crystal  symmetry  functional  result
SnInRbF6  C2/c  ML-DFT-r2SCAN  hole mass 5.5 m₀
In2MnMgO6  P41  ML-r²SCAN+U, averaged at 300 K  mean hole effective mass mh* 5.6 m₀
Tl2ThBr6  C2/c  ML-r²SCAN+rVV10  hole mass 1.84 m₀
Ta2O9Te2  P21/c  ML-DFT-r2SCAN  hole mass 4.5 m₀
AgNaGeF6  P312  ML-DFT-r2SCAN  hole mass 15.7 m₀
La3AsO6  C2  ML-DFT-r2SCAN  hole mass 4.1 m₀
ordered Ga0.125Al1.875SiSe  C2  ML-DFT-r2SCAN  hole mass 0.86 m₀
GeNb2O7  I4/mcm  ML-r²SCAN+rVV10  hole mass 2.76 m₀
Sc2C3N6  R-3c  ML-DFT-r2SCAN  hole mass 2.38 m₀
ZrP2O6F2  P-3m1  ML-r²SCAN+rVV10  hole mass 2.21 m₀
URaON2  P4/mmm  ML-DFT-r2SCAN  hole mass 0.70 m₀
C19H38O7  P1  ML-DFT-r2SCAN  hole mass 16.1 m₀
InNa2K3O4  P1  ML-DFT-r2SCAN  hole mass 12.6 m₀
K2Ag2CeSe4  C2/m  ML-r²SCAN+rVV10  hole mass 1.26 m₀
LiBF4·H2O  Pnna  ML-DFT-r2SCAN  hole mass 18.0 m₀
Ca7MnSiSnI2O10  P-1  ML-DFT-r2SCAN  hole mass 7.0 m₀
NbCs2I6  C2/m  ML-r²SCAN+rVV10  hole mass 4.0 m₀
K2AgC2O6  C2/m  ML-DFT-r2SCAN  hole mass 0.71 m₀
MgNa2S2  Ibam  ML-r²SCAN+rVV10  hole mass 1.92 m₀
BiGdBr6  C2  ML-r²SCAN+rVV10  hole mass 1.93 m₀
ZnHoCsSe3  Cmcm  ML-r²SCAN+rVV10  hole mass 0.66 m₀
Cs2PdBr6O18  R-3  ML-DFT-r2SCAN  hole mass 16.3 m₀
ZrMnSr2O6  Fm-3m  ML-r²SCAN+U  hole mass 2.08 m₀
MgBa3N2I2  P3m1  ML-DFT-r2SCAN  hole mass 5.9 m₀